# Approximate values from a learned model for possibly hypothetical materials (not first-principles results)

Calculations on Ba3Cu3SO9 (C2) with ML-r2SCAN yield a bulk modulus of 86 GPa.

Calculations on Co4CuNi4 (C2/m) with ML-r2SCAN yield a bulk modulus of 212 GPa.

With ML-r2SCAN+rVV10, we obtain for Ho6Po2S6Se (Immm) a bulk modulus of 57 GPa.

Calculations on LaSr2Te3 (P-3m1) with ML-r2SCAN+rVV10 yield a bulk modulus of 44 GPa.

Calculations on Ba3O9Sc2W (P63mc) with ML-r2SCAN yield a bulk modulus of 124 GPa.

With ML-r2SCAN, we obtain for BiPd2Sc (Amm2) a bulk modulus of 106 GPa.

Calculations on La3GdO4F4 (Pmm2) with ML-r2SCAN yield a bulk modulus of 122 GPa.

Calculations on BaMg2Zn8Sn4Ir4 (Cmmm) with ML-r2SCAN yield a bulk modulus of 95 GPa.

With ML-r2SCAN, we obtain for Bi2O9Sc4 (I4/m) a bulk modulus of 100 GPa.

Calculations on CSn5 (Pc) with ML-r2SCAN yield a bulk modulus of 47 GPa.

With ML-r2SCAN, we obtain for CaNi (Cmcm) a bulk modulus of 46 GPa.

Calculations on Ni2Pd5Sc4Sn4 (Pm-3m) with ML-r2SCAN yield a bulk modulus of 128 GPa.